Formula & Space group & Theory & Interband imaginary permittivity ε″ at 1.25 eV \\
\hline
Rh2Cu4ScHf & P2/m, no. 10 & ML-DFT-r2SCAN & 22.4 \\
Mg3Ag2Cu & Pmm2 & ML-DFT-r2SCAN & 14.0 \\
Bi8N4O & R-3m, no. 166 & ML-DFT-r2SCAN & 16.4 \\
GaRh2NiSc4 & R-3m, no. 166 & ML-DFT-r2SCAN & 11.1 \\
Zr9Si4Ni & P63/mmc, no. 194 & ML-DFT-r2SCAN & 28.0 \\
Pd3NaSi2 & P6/mmm, no. 191 & ML-DFT-r2SCAN & 20.4 \\
GaAl2CaBaGe3 & P-3m1, no. 164 & ML-DFT-r2SCAN & 9.7 \\
InFe2GePt6Rh2 & Pm & ML-DFT-r2SCAN & 39.1 \\
Rh6Ru12SnY2 & Pmmm, no. 47 & ML-DFT-r2SCAN & 61 \\
Be3Pd2Ir & P4/mmm, no. 123 & ML-DFT-r2SCAN & 23.7 \\
Pd6Ba2BSb & R-3m, no. 166 & ML-DFT-r2SCAN & 18.1 \\
Sr2Mg3GaSn4 & P-4m2 & ML-DFT-r2SCAN & 10.7 \\
AlRh6Mg5 & Immm, no. 71 & ML-DFT-r2SCAN & 9.6 \\
Hf2CP & P63/mmc & ML-DFT-r2SCAN & 8.0 \\
Ca3Pd4Nb & P-3, no. 147 & ML-DFT-r2SCAN & 26.0 \\
Ca2Sc4Fe2AsIr3 & Pmma, no. 51 & ML-DFT-r2SCAN & 27.5 \\
W6Mo5Mn & P-1 & ML-DFT-r2SCAN & 41.7 \\
Y4BiN3 & P63/mmc, no. 194 & ML-DFT-r2SCAN & 17.3 \\
CoFeZn4Y4 & C222, no. 21 & ML-DFT-r2SCAN & 29.3 \\
Zn4Na2Sr & Immm, no. 71 & ML-DFT-r2SCAN & 22.3 \\
Cd3Ba10Ge3As5 & P21/m, no. 11 & ML-r²SCAN+rVV10 & 6.5 \\
Rh2Mg4La & P42/mnm, no. 136 & ML-DFT-r2SCAN & 32.0 \\
SnInIr & P4/nmm, no. 129 & ML-DFT-r2SCAN & 18.1 \\
AlAu2Y2 & P4/mbm, no. 127 & ML-DFT-r2SCAN & 28.0 \\
ZnNiYGe2 & I-4m2, no. 119 & ML-DFT-r2SCAN & 27.8 \\
Pt2Rh6Mo & C2/m, no. 12 & ML-DFT-r2SCAN & 76 \\
BiRhSc6 & Pm-3, no. 200 & ML-DFT-r2SCAN & 28.8 \\
Cr4NbSc & F-43m, no. 216 & ML-DFT-r2SCAN & 51.1 \\
Ru7U4B6 & Im-3m, no. 229 & ML-DFT-r2SCAN & 38.3 \\
Sn2MgNbO6 & Fm-3m & ML-DFT-r2SCAN & 0.90 \\
Cr4Co3 & I4/mmm & ML-DFT-r2SCAN & 37.3 \\
Cu4CaSi3 & P4/mmm, no. 123 & ML-DFT-r2SCAN & 17.5 \\